A fitted model's guesses for real and hypothetical materials (not calculations).

[ML-PBE0] GeO₂ (P3₁21), As_{Ge} defect (remark: further charges may be stable): (+1/0) level relative to the valence band maximum = 4.88 eV
[ML-hybrid DFT (HSE06)] CdInSbTe (R3m), Se_{Sb} defect (remark: further charges may be stable): (+1/0) level relative to the valence band maximum = 0.80 eV
[ML-r2SCAN+rVV10 with HSE06 band edges] Bi2SeS2 (P21/c), F on Se's site (remark: further charges may be stable): (+1/0) level relative to the valence band maximum = 1.54 eV
[ML-DD-RSH-CAM] CuGaTe₂ (I4̄2d), Ag_{Cu} defect (remark: further charges may be stable): (+1/0) level relative to the valence band maximum = 0.01 eV
[ML-r2SCAN with HSE06 band edges] YAP (YAlO₃), Al_{Y} defect (remark: further charges may be stable): (+1/0) level relative to the valence band maximum = 0.84 eV
[ML-DD-RSH-CAM] Cs₂KAs (F4̄3m), Asᵢ defect (remark: further charges may be stable): (+1/0) level relative to the valence band maximum = 0.91 eV
[ML-r2SCAN with HSE06 band edges] LaZnAsO (P4/nmm), V_{As} defect (remark: further charges may be stable): (+1/0) level relative to the valence band maximum = 1.14 eV
[ML-r2SCAN with HSE06 band edges] CaTi₂O₅ (Cmcm), Ge_{O} defect (remark: further charges may be stable): (+1/0) level relative to the valence band maximum = 3.41 eV